formula	space group	method	remark	result
BaSr$_8$La$_3$Ge$_{18}$As$_6$	Cmmm	ML-r2SCAN+rVV10	-	formation energy -0.75 eV per atom
amorphous Al53Ni47 oxide	-	ML-r2SCAN+rVV10	a learned potential made the glass	density 4.06 g/cm³
In$_{0.5}$Ga$_{0.5}$P/Al$_{0.8125}$Ga$_{0.1875}$As$_{0.75}$Sb$_{0.25}$ heterojunction grown on GaAs(110)	-	ML-HSE06 + spin-orbit coupling	this method failed a lab check	hole barrier from the first layer into the second -0.51 eV
AlMnCrO$_4$ spinel	Imma	ML-r2SCAN+U	-	formation energy -2.67 eV per atom